Estimates, from a fitted model

Each compound, then its ML-estimated volume per atom [Å^3]
Dy2Ba3As4S16 (Pbcn): 25.6
Ca2C5Pt3: 15.10
Rb2W2H4C4O15: 13.04
Ga2SiO5: 11.00
Rb0.6Cs0.4Cl: 36.3
ScMn2Ge2: 15.87
BaCuPb: 30.7
HgTe1.99S0.01O2F10: 15.54